Please note that all values here are machine-learned estimates of the indicated method's results, not actual calculations or measurements. Some random noise has been added.

In this work, the capture energy (drop in energy on adding one neutral interstitial to the neutral cluster) for chlorine at an interstitial site added to a vacancy decorated with three Zn on adjacent substitutional sites in Ge at the ML-estimated HSE06 level is about 4.48 eV.
The value we adopt for the ML-estimated HSE06 trap binding energy (last interstitial only, all species neutral, positive if trapped) of an extra tantalum atom between lattice sites trapped by a vacancy whose nearest neighbours include three S in diamond cubic Si (Fd-3m) is 1.9 eV.
The predicted binding energy for neutral defects (isolated defects minus complex) for C at an interstitial site neighboring a substitutional Y impurity at the Si site in zinc-blende Si0.5Ge0.5 (F-43m, compositionally ordered alloy), using ML-estimated HSE06, is 1.2 eV.
Next is a Fe–Cr defect pair (Feᵢ–Cr_Ge) in zinc blende GeSi (an ordered alloy), where ML-estimated HSE06 puts the complex binding energy for neutral pair from neutral constituents (energy released on pairing) at about 2.24 eV.
Next is a single oxygen interstitial attached to a cluster of four Zn substituted next to a vacancy in diamond cubic elemental silicon, where ML-estimated HSE06 puts the sequential binding energy (energy with which the preformed neutral cluster holds one further neutral interstitial) at about 1.3 eV.
Method: ML-estimated HSE06; property: sequential binding energy (energy with which the preformed neutral cluster holds one further neutral interstitial); structure: a single niobium interstitial added to the dopant-decorated vacancy AsV in diamond cubic Si (Fd-3m); value: about 3.0 eV.
System: the vacancy-centred C3SiV cluster in germanium; functional: ML-estimated HSE06; total binding energy (energy released on assembling the neutral cluster from isolated neutral defects): 0.2 eV.
